Compound	Method	Remark	Result
CaO(100) (Fm-3m) grown on GdCuS2(100) (Pnma)	ML-r2SCAN+rVV10 with HSE06 band edges	4f levels left out	ΔEv (CaO relative to GdCuS2) -0.79 eV
BaSnF6(11-20) (R-3) grown on GeSe(100) (Pnma)	ML-r2SCAN+rVV10 with HSE06 band edges	-	ΔEv (BaSnF6 relative to GeSe) -6.07 eV
Ag3PO4(100) (P-43n) grown on La4Ti3O12(10-14) (R-3), lattice match 2	ML-r2SCAN+rVV10 with HSE06 band edges	-	ΔEv (Ag3PO4 relative to La4Ti3O12) 0.09 eV
CaO(100) (Fm-3m) grown on CdTe(110) (F-43m)	ML-r2SCAN+rVV10 with HSE06 band edges	-	ΔEv (CaO relative to CdTe) -1.13 eV